Estimates from a network trained on simulations for known or invented materials:

* R3m InSe(0001) on P-3m1 CaMg2As2(0001): ML-r²SCAN+rVV10 with HSE06 band edges valence band offset of the film with respect to the substrate -1.46 eV
* M-GdNbO4(110)/cubic CdTe(110) heterojunction: ML-r²SCAN+rVV10 with HSE06 band edges (remark: 4f levels left out) valence band offset of the film with respect to the substrate -1.95 eV
* cubic PbF2(110)/zircon-type TaBO4(110) heterojunction: ML-r²SCAN+rVV10 with HSE06 band edges valence band offset of the film with respect to the substrate -0.05 eV
* cubic SrF2(110)/B2 TlCl(110) heterojunction: ML-r²SCAN+rVV10 with HSE06 band edges valence band offset of the film with respect to the substrate -3.65 eV
* cubic AgBr(100)/rhombohedral RbTmS2(0001) heterojunction: ML-r²SCAN+rVV10 with HSE06 band edges (remark: 4f levels left out) valence band offset of the film with respect to the substrate -1.75 eV
* α-SeO2(100)/tetragonal BaTiO3(110) heterojunction: ML-r²SCAN+rVV10 with HSE06 band edges valence band offset of the film with respect to the substrate -0.91 eV
* Cc Cu2GeSe3(010) on F-43m AlP(110): ML-r²SCAN+rVV10 with HSE06 band edges valence band offset of the film with respect to the substrate 1.19 eV
* Pnma LaInO3(001) on P-3m1 SrMg2N2(0001), fit 2: ML-r²SCAN+rVV10 with HSE06 band edges valence band offset of the film with respect to the substrate -2.13 eV